Rough figures, taken from calculations and perturbed at random.

If you need the valence offset (film less substrate) for Fd-3m Ge(100) on R-3m NaInSe2(10-14), approximate r²SCAN+rVV10 with HSE06 band edges gives 1.5 eV.
Evaluating the metastable transition level below conduction band (-2/-3) for the Nb-vacancy pair (Nb$_\text{Zr}$–V$_\text{Zr}$) in monoclinic zirconia with approximate DFT-HSE06 gives 4.1 eV.
Question: For the InAs/GaSb(001) interface, what is the conduction band offset (InAs less GaSb) in approximate DFT-HSE06? Answer: -0.8 eV.
Note on the Ge-Mg pair (Ge$_\text{Zr}$–Mg$_\text{Zr}$) in monoclinic zirconia (P2$_{1}$/c, #14): transition level above valence band (-2/-4) with approximate DFT-r2SCAN is about 3.1 eV.
Modelling S-doped a-Ti$_{0.50}$Ge$_{0.50}$/Ge contact sample 2 (dopant on Ge site 4, layer 2, coordination: 1 Ti + 4 Ge) with approximate r²SCAN (VASP, relaxed), one finds that the segregation energy from the bulk is about -1.72 eV.
We report the approximate r²SCAN+rVV10 with HSE06 band edges valence offset (film less substrate) for the tetragonal CdZnTe$_{2}$(001) [zincblende (100)]/trigonal Te(10$\bar{1}$0) heterojunction as -0.37 eV.
Approximate r²SCAN+rVV10 with HSE06 band edges | MoSeS/MoSe$_{2}$ bilayer (remark: this method failed a lab check: barrier for holes) | hole barrier from the lower sheet into the upper | about 0.70 eV
For the Ga-F pair (Ga$_\text{Si}$–F$_\text{i}$) in zinc-blende Si$_{0.5}$Ge$_{0.5}$ (compositionally ordered alloy) (remark: Ga_Si–F_i can rearrange into a lower defect), the approximate DFT-HSE06 metastable transition level below conduction band (-1/-2) is 0.52 eV.
If approximate DFT-r2SCAN is used for the Si-H pair (Si$_\text{Al}$–H$_\text{i}$) in alpha-alumina (R$\bar{3}$c, #167) (remark: Si_Al–H_i(-2) has rearranged away from the named sites), the resulting binding energy (positive if they attract) (Si_Al(-1) + H_i(-1) → Si_Al–H_i(-2)) is 1.28 eV.
The conduction offset (film less substrate) obtained with approximate r²SCAN+rVV10 with HSE06 band edges for the CaFe2O4-type SrY$_{2}$O$_{4}$(101)/monoclinic Zn$_{3}$Mo$_{2}$O$_{9}$(001) heterojunction is 1.2 eV.
With approximate r²SCAN+rVV10 with HSE06 band edges, the electron barrier from the lower sheet into the upper for In2Se3-tet/WTe$_{2}$ bilayer is about -0.1 eV.
For the P–vacancy pair moving on the N sublattice in aluminum nitride (q = +1), the migration barrier (within the (0 0 1) plane) at the approximate DFT-r2SCAN level of theory is about 4.7 eV.
Note on Br interstitial migration in ordered zinc-blende In$_{0.5}$Ga$_{0.5}$As (q = -1): migration barrier (within the (0 0 1) plane) with approximate DFT-r2SCAN is about 0.9 eV.
Within approximate DFT-r2SCAN, the migration barrier (in all three dimensions) for Zr migration by the interstitial mechanism in ZnSe (F-43m, zinc-blende, charge +1, unpaired electrons: 3) (remark: The search reached its limit of time before it had tried every likely hop, so a lower path is likelier than usual; If the spin changes on the way, to 1 unpaired electrons, the barrier in r2SCAN could be as low as 0.78 eV) comes to 1.70 eV.
The approximate DFT-r2SCAN functional places the shift of the band offsets (In0.5Al0.5As less InP) for the Fe-on-Al or Fe-on-In substitutional defect at the interface of In$_{0.5}$Al$_{0.5}$As on (001) InP (1.43×10¹⁴ cm⁻²) at about -0.02 eV.
With exchange and correlation described by approximate r²SCAN+rVV10 with HSE06 band edges, the hole barrier from the lower sheet into the upper for GeBi$_{2}$Te$_{4}$/MoSeTe bilayer (remark: this method failed a lab check: barrier for holes) is about 0.79 eV.
With the approximate DFT-HSE06 functional, the transition level below conduction band (+1/-2) for the Si-vacancy pair (Si$_\text{La}$–V$_\text{La}$) in A-lanthanum oxide (remark: the host may rearrange around Si_La–v_La(+1); Si_La–v_La can rearrange into a lower defect) works out to about 4.1 eV.
With approximate DFT-r2SCAN, the transition level above valence band (0/-1) for S on C's site next to interstitial C in C (Fd-3m) (remark: the host may rearrange around S_C–C_i(0); the host may rearrange around S_C–C_i(-1)) is about 3.94 eV.
